The following values are all machine-learning estimates of the named functional's results, rather than calculations or measurements. Some random noise has been added.

For a defect pair of a Ti-site vacancy and the S interstitial (V<sub>Ti</sub>–S<sub>i</sub>) in tetragonal SrTiO<sub>3</sub> (I4/mcm), ML-HSE06 hybrid DFT gives the binding energy of the complex for neutral defects (> 0 is attractive) as 7.1 eV.
Question: For IrSn on Ge(001) with lithium at an interstitial site at the interface (remark: an idealized interface), what is the interfacial segregation energy in ML-r2SCAN meta-GGA? Answer: -0.8 eV.
The ML-HSE06 hybrid DFT functional places the pair binding energy (neutral pair from neutral constituents, > 0 is attractive) for Ti on the Al site neighboring interstitial C (Ti_Al–C_i) in B3 AlAs at about 2.83 eV.
Note that the ML-r2SCAN meta-GGA segregation energy (best interface site versus semiconductor bulk, negative values favour pile-up) for substitutional indium located at the Ge(111)/NbO boundary (remark: an idealized interface) is -2.2 eV.
Method: ML-HSE06 hybrid DFT; property: incremental binding energy (separate cluster and interstitial minus the combined complex, all neutral); structure: the Fe_i defect added to a dopant-vacancy complex of composition AsV in diamond-cubic Ge (Fd-3m); value: 3.4 eV.
What does ML-r2SCAN meta-GGA give for the impurity-modified work of separation of the Tl(0001)/Ti-ended 211 MAX-structured Ti₂AlC(0001) boundary decorated with 5.5 atoms of oxygen per square nanometre (remark: not checked against measurements)? about 0.62 J m-2.
Note on the sulfur interstitial paired with the tungsten vacancy in 2H-WSe2: pair binding energy (neutral pair from neutral constituents, positive if bound) with ML-HSE06 hybrid DFT is 2.41 eV.
[ML-r2SCAN+rVV10] The relaxed separation work for Nb-ended aluminium diboride-structured NbB₂(0001) coated with Al(111), with 0.11 ML of carbon at the boundary (remark: this method has passed no lab check, and failed one on pairs that react) is 4.18 J m-2.
The binding energy (positive if they attract) (between neutral defects) for the V_O–Pt_Zr center in ordered Hf₀.₅Zr₀.₅O₂ (Pc, atomically ordered alloy), according to ML-HSE06 hybrid DFT, is about 4.33 eV.
ML-r2SCAN meta-GGA dopant segregation energy (best interface site relative to the semiconductor interior, negative if the interface is preferred) for carbon at an interstitial site where a-Zr₀.₇La₀.₃O₁.₈₅ meets Si(001) (remark: an idealized interface; a learned potential made the glass): -1.2 eV.
The ML-r2SCAN meta-GGA prediction for the work of separation of the interface between Ag(001) and TaN(110) (rock salt type) containing 7.3e14 nitrogen atoms per square centimetre (remark: not checked against measurements) is 0.89 J m-2.
When a Mn interstitial complexed with Fe on the Si site (Mn_i–Fe_Si) in sinoite (Si2N2O) is treated with ML-HSE06 hybrid DFT, the binding energy (positive if they attract) (between neutral defects) is 5.9 eV.
At the ML-HSE06 hybrid DFT level, the binding energy E_b (energy cost of separating the pair) for neutral pair from neutral constituents for the zirconium-niobium pair (Zr_Si–Nbᵢ) in 4H-silicon carbide (P6₃mc) is 1.2 eV.
ML-HSE06 hybrid DFT | a defect pair of interstitial Hf and Al replacing Ge in zinc-blende SiGe (ordered mixed crystal) | E_bind (neutral pair from neutral constituents, energy released on pairing) | 1.9 eV
The short answer is that the ML-HSE06 hybrid DFT binding energy of the complex for neutral defects (positive = bound) for Cr at an interstitial site next to a Co atom occupying a Ge lattice site in zinc blende SiGe (F-43m, No. 216, ordered alloy) is about 2.2 eV.
For a system consisting of substitutional tellurium at the interface between RhGe (MnP type) and Si(001) (remark: an idealized interface), the ML-r2SCAN meta-GGA energy of segregation (dopant at the optimal interface site minus dopant in the semiconductor) is -1.7 eV.
